Rough figures, taken from calculations and perturbed at random

approximate HSE06 predicts that Al at a Si site paired with an extra, interstitial Fe atom in Si-I has a thermodynamic charge transition level (+1/0) from the valence band of -0.13 eV.

approximate HSE06 gives the Ta-on-Hf substitution with H at an interstitial site as its nearest neighbour in HfZrO4 (Pc) (an ordered alloy) (remark: some electrons of Ta_Hf–H_i(-5) may be the host's own; Ta_Hf–H_i(-5) may not be converged; some electrons of Ta_Hf–H_i(-6) may be the host's own; Ta_Hf–H_i(-6) may not be converged; the host may rearrange around Ta_Hf–H_i(-6)) a -5/-6 thermodynamic level (from VBM) of 5.49 eV.

approximate HSE06 gives a complex of a F_O substitution and substitutional Si on the Hf sublattice in m-HfO2 a transition level for 0/-1 relative to the VBM of 4.22 eV.

approximate HSE06 gives an empty Si lattice site as a nearest neighbour of H at an interstitial site in beta-Si3N4 (P63/m) (remark: the host may rearrange around v_Si–H_i(0); the host may rearrange around v_Si–H_i(-1)) a thermodynamic 0/-1 level above the valence band of 1.02 eV.

approximate HSE06 predicts that Be on Si's site next to P on C's site in 4H-SiC (P63mc) has a 0/-1 level relative to the VBM of 0.17 eV.

approximate HSE06 gives a complex of carbon on the arsenic site and substitutional copper on the gallium sublattice in cubic GaAs a ε(-1/-2) above the valence band maximum of 0.71 eV.